Estimates only: a machine-learned model predicted what each named method would give, and no value below is a calculation or measurement. Some random noise has been added.

In ML-r2SCAN+rVV10, the work of separation (relaxed, with the impurity staying on whichever surface gives the lower energy) associated with Ba(110) bonded to TiC(110) (rock salt structure) with chlorine impurities at 2.8e14 cm⁻² in between (remark: this method has passed no lab check, and failed one on pairs that react) is 2.2 J/m2.
For the W(110)-on-YAlO3(010) (orthorhombic perovskite structure) interface carrying sulfur at a dose of 1.0e15 cm^-2 (remark: not checked against measurements), the interfacial work of separation expected from ML-DFT-r2SCAN is 0.3 J/m2.
The short answer is that the ML-r2SCAN+rVV10 relaxed work of separation (cost per unit area of detaching the film, with the impurity on the more favourable face) for Ni(001)/TiO2(110) (rutile structure) with an amount of oxygen equivalent to 3/4 ML between film and substrate (remark: this method failed a lab check: a work of adhesion's change between two substrates) is 0.87 J/m2.
As for Sn(100) in contact with Mo2B(101) (CuAl2 structure) across an interface containing 10.8 atoms of boron per square nanometre (remark: this method has passed no lab check, and failed one on pairs that react), the film-substrate work of separation (including relaxation, with the impurity remaining on the surface where it is more stable) with ML-r2SCAN+rVV10 comes out at 1.7 J/m2.
We report the ML-r2SCAN+rVV10 relaxed work of adhesion for In(101) bonded to TaN(10-10) (tungsten carbide structure) with carbon at a coverage of 0.22 ML in between (remark: this method has passed no lab check, and failed one on pairs that react) as 1.6 J/m2.
The ML-DFT-r2SCAN result for the relaxed work of separation (impurity left on the energetically preferred surface) of a film of Al3Sc(111) on ZrC(001) (rock salt structure) with a sheet density of 1.2e15 nitrogen atoms per cm² at the interface (remark: not checked against measurements) is about 0.6 J/m2.
Q: What is the ML-DFT-r2SCAN relaxed adhesion energy (work per area to split the interface, minimized over which surface keeps the impurity) for the Rh(001)/O-terminated PdCoO2(0001) (delafossite structure) interface with chlorine impurities at 8.5e14 cm⁻² (remark: not checked against measurements)? A: about 0.1 J/m2.
